Machine-learning estimates, not calculations

{"compound": "LaZn(111) [Pm-3m] grown on ScBO3(10-11) [R-3c]", "method": "ML-estimated r²SCAN+rVV10", "remark": "this method failed a lab check: work of separation", "interfacial work of separation [J/m2]": 1.1}
{"compound": "4H SiC(0001)A grown on NiBr2(0001) [R-3m]", "method": "ML-estimated r²SCAN+rVV10", "interfacial work of separation [J/m2]": 0.39}
{"compound": "Fm-3m Rb2Se(111) on R-3m Sb2Te3(0001)", "method": "ML-estimated r²SCAN+rVV10", "interfacial work of separation [J/m2]": 0.2}
{"compound": "V(110) [Im-3m] grown on Nb5Te4(100) [I4/m]", "method": "ML-estimated r²SCAN+rVV10", "interfacial work of separation [J/m2]": 2.2}
{"compound": "I4/mcm Nb5Si3(110) on Pm-3m VTc(110)", "method": "ML-estimated r²SCAN+rVV10", "interfacial work of separation [J/m2]": 4.98}
{"compound": "TaSi2(10-10) [P6422] grown on MoB(001) [I41/amd]", "method": "ML-estimated r²SCAN+rVV10", "interfacial work of separation [J/m2]": 3.5}
{"compound": "LaCuO3(01-12) [R-3c] grown on LuS(100) [Fm-3m]", "method": "ML-estimated r²SCAN+rVV10", "interfacial work of separation [J/m2]": 6.56}
{"compound": "Al(111)/Ti-terminated Ti3AlC2(0001)", "method": "ML-estimated r²SCAN+rVV10", "remark": "this method has passed no lab check, and failed one on pairs that react", "interfacial work of separation [J/m2]": 3.68}
{"compound": "P4/mmm FeNi(001) on Imm2 Cu2GeTe3(121)", "method": "ML-estimated r²SCAN+rVV10", "interfacial work of separation [J/m2]": 1.99}
{"compound": "Pbam PbZrO3(001) on Pm-3m CsCl(100)", "method": "ML-estimated r²SCAN+rVV10", "interfacial work of separation [J/m2]": 0.67}
{"compound": "VP(10-10) [P63/mmc] grown on Ca4P2O(001) [I4/mmm]", "method": "ML-estimated r²SCAN+rVV10", "remark": "this method failed a lab check: work of separation", "interfacial work of separation [J/m2]": 0.81}
{"compound": "Ru(10-10) [P63/mmc] grown on In2Si2O7(010) [C2/m]", "method": "ML-estimated r²SCAN+rVV10", "remark": "this method failed a lab check: work of separation", "interfacial work of separation [J/m2]": 2}
{"compound": "AlF3(01-12) [R-3c] grown on SrCaSn(100) [Pnma]", "method": "ML-estimated r²SCAN+rVV10", "interfacial work of separation [J/m2]": 0.65}
{"compound": "Pd(111)/Mo5Si3(101)", "method": "ML-estimated r²SCAN+rVV10", "remark": "this method has passed no lab check, and failed one on pairs that react", "interfacial work of separation [J/m2]": 4.51}
{"compound": "R-3m CuInO2(11-20) on P42/n Ag4SiO4(110)", "method": "ML-estimated r²SCAN+rVV10", "interfacial work of separation [J/m2]": 1.24}
{"compound": "SrIn2O4(100) [Pnma] grown on Bi2O2Se(112) [I4/mmm]", "method": "ML-estimated r²SCAN+rVV10", "interfacial work of separation [J/m2]": 1.54}